Output of a DFT surrogate for possibly hypothetical materials.

When Fe4O8PtZn (space group R3m) is calculated with ML-r2SCAN+U and HSE06, the longitudinal piezoelectric d constant maximised over direction is 1.5 pC/N.

When BaO9Si3Zr (space group P2) is calculated with ML-r2SCAN, the average longitudinal optical (LO) phonon energy is 57.2 meV.